Machine-learning estimates, not calculations

MnIr(110) grown on Zr₃AlN(001) by estimated r²SCAN+rVV10 => work of separation 3.91 J/m²
R-3m AgInO2(01-12) on I4/mmm Ca4Sb2O(001) by estimated r²SCAN+rVV10 => work of separation 1.07 J/m²
I4/mcm Hf2Si(001) on Im-3m V(100) by estimated r²SCAN+rVV10 => work of separation 4.79 J/m²
TiH₂(101) grown on YbIn(100) by estimated r²SCAN+rVV10 => work of separation 1.77 J/m²
ThP(100) grown on NbAs(101) by estimated r²SCAN+rVV10 => work of separation 1.76 J/m²
OsSb₂(110) grown on NiF₂(110) by estimated r²SCAN+rVV10 => work of separation 0.63 J/m²
Rb₂TeCl₆(110) grown on CaPtO₃(110) by estimated r²SCAN+rVV10 => work of separation 0.72 J/m²
I41/amd YSi2(001) on P4/nmm SnO(001) by estimated r²SCAN+rVV10 (remark: this method failed a lab check: work of separation) => work of separation 0.93 J/m²
CuAu(101) grown on LiZn(110) by estimated r²SCAN+rVV10 => work of separation 2.76 J/m²
Fm-3m NaF(100) on R-3m CdCl2(0001) by estimated r²SCAN+rVV10 => work of separation 0.21 J/m²
Pt₃Sn(111) on a Ti₂N(110) (anti-rutile type) substrate by estimated r²SCAN+rVV10 (remark: this method has passed no lab check, and failed one on pairs that react) => work of separation 3.94 J/m²
Pb(111) on an YAlO₃(001) (orthorhombic perovskite type) substrate by estimated r²SCAN+rVV10 (remark: this method failed a lab check: a work of adhesion's change between two substrates) => work of separation 0.53 J/m²
Cmc21 Si2N2O(110) on Cmc21 Zn2PN3(100) by estimated r²SCAN+rVV10 => work of separation 2.7 J/m²
LuPd(100) grown on Cu₂GeTe₃(010) by estimated r²SCAN+rVV10 => work of separation 2.27 J/m²
Ca(001) on a MgB-terminated MgB₂(10−14) (aluminium diboride type) substrate by estimated r²SCAN+rVV10 (remark: this method has passed no lab check, and failed one on pairs that react) => work of separation 1.87 J/m²
CoGe₂(111) grown on ScSe(100) by estimated r²SCAN+rVV10 => work of separation 1.58 J/m²